Estimates, from a fitted model

Columns: ML-estimated atomic volume [Å³/atom]; ML-estimated enthalpy of formation [eV/atom]; ML-estimated bulk modulus [GPa]; ML-estimated melting point [K]
SC4IO4: 17.4 -0.51 11.5 519
DyH2BrO2: 12.9 -2.22 58 1010
GeP2O16C6I2: 16.8 -1.43 15.1 617
Ba2CaTl2Mg2O8: 14.5 -2.34 103 1619
Cu9Mn4Er2Ca6Si7: 17.8 -0.42 83 1298
MoBa3N4: 21 -1.00 63 1640
ZnSrS2O8: 12.4 -2.11 56 1104
MgSb5Co: 24 -0.19 68 959